Neural-network predictions for materials that may not exist

triclinic C₁₉H₁₂O₂S₂ (space group P1̄) by ML-r2SCAN+rVV10 => C44 6.3 GPa
orthorhombic Ca₂PtS₄ (space group Cmmm) by ML-r2SCAN => C44 29.3 GPa
trigonal Ca₃P₂S₈ (space group P3̄m1) by ML-r2SCAN+rVV10 => C44 14.0 GPa
BaPd2Ga3 (space group Cmcm) by ML-r2SCAN => C44 42.9 GPa
hexagonal ErSnGe (space group P6₃mc) by ML-r2SCAN => C44 46.4 GPa
rhombohedral Cs₃RbHfO₁₀ (space group R3̄m) by ML-r2SCAN+rVV10 => C44 10.9 GPa
La2SnGe (space group P21/m) by ML-r2SCAN => C44 43.9 GPa
tetragonal Fe₂Rh₄ZnPt (space group P4/mmm) by ML-r2SCAN => C44 133.2 GPa
CaHgF6 (space group P-1) by ML-r2SCAN => C44 18.2 GPa
monoclinic K₂ZnAs(SH)S₃ (space group P2₁/c) by ML-r2SCAN => C44 9.5 GPa
orthorhombic NH₄NaBeF₄ (space group Pna2₁) by ML-r2SCAN => C44 16.2 GPa
tetragonal Ta₂Ga₆Si₃Tc₅Rh₈ (space group P4/mmm) by ML-r2SCAN => C44 109.9 GPa
hexagonal Ba₃La₂TeO₉ (space group P6₃mc) by ML-r2SCAN => C44 30.9 GPa
tetragonal Ba₂NiCuN (space group P4/mmm) by ML-r2SCAN => C44 17.7 GPa
orthorhombic Mg₃ZnO₄ (space group Pmn2₁) by ML-r2SCAN => C44 55.3 GPa
full-Heusler LuCo₂Sn by ML-r2SCAN => C44 87.7 GPa